Estimates for ideal, clean interfaces

[ML-estimated r2SCAN+rVV10] BaAg₅(0001) on top of FeSn(10-10): work of interfacial separation = 1.8 J m⁻²
[ML-estimated r2SCAN+rVV10] CuAu₃(110) on top of HfN(100): work of interfacial separation = 2.4 J m⁻²
[ML-estimated r2SCAN+rVV10] Cu₆Sn₅(100) on top of tetragonal MoO₂(001): work of interfacial separation = 1.3 J m⁻²
[ML-estimated r2SCAN+rVV10] Pm-3m PrB6(111) on I4/mmm VNi3(112): work of interfacial separation = 3.2 J m⁻²
[ML-estimated r2SCAN+rVV10] Rh(001) on ζ-Fe2N-type V₂C(110) (remark: this method has passed no lab check, and failed one on pairs that react): work of separation (WoS) = 5.5 J m⁻²
[ML-estimated r2SCAN+rVV10] NbAu₂(10-10) on top of BaNb₇O₉(001): work of interfacial separation = 2.4 J m⁻²
[ML-estimated r2SCAN+rVV10] Ir(111) on top of PtSb(10-10): work of interfacial separation = 2.4 J m⁻²
[ML-estimated r2SCAN+rVV10] Sc₅Ge₃(10-10) on top of hexagonal La(0001): work of interfacial separation = 2.1 J m⁻²
[ML-estimated r2SCAN+rVV10] YbPd(110) on top of CuS(0001): work of interfacial separation = 2.5 J m⁻²
[ML-estimated r2SCAN+rVV10] Be(0001) on top of AgI(100) (remark: this method failed a lab check: work of separation): work of interfacial separation = 0.7 J m⁻²
[ML-estimated r2SCAN+rVV10] MnAl(001) on top of V₃B₂(110): work of interfacial separation = 5.2 J m⁻²
[ML-estimated r2SCAN+rVV10] F-43m GaP(110) on P21/m PbTi3O7(100): work of interfacial separation = 0.9 J m⁻²